Estimated by a model fitted to DFT

According to ML-estimated r²SCAN+rVV10, Pnma Bi2S3(100) on I-42d CuInSe2(110) has a work of separation of 0.39 J/m².
At the ML-estimated r²SCAN+rVV10 level, R-3m Al4C3(0001) on Immm Sr2PdO3(101) shows a work of separation of 0.91 J/m².